# Estimates from a network trained on simulations

ML-r2SCAN predicts that Sr as a dilute alloying solute in body-centered cubic Ta has a heat of solution from its element of 4.22 eV. ML-r2SCAN predicts that a dilute Al solute in Ag [Fm-3m] has a heat of solution from its element of -0.16 eV. ML-r2SCAN+rVV10 gives Mn as a dilute alloying solute in C [P63/mmc, hexagonal] a heat of solution from its element of 5.04 eV. ML-r2SCAN predicts that Al as a dilute alloying solute in Sn [I4/mmm, tetragonal] has a heat of solution from its element of 0.45 eV.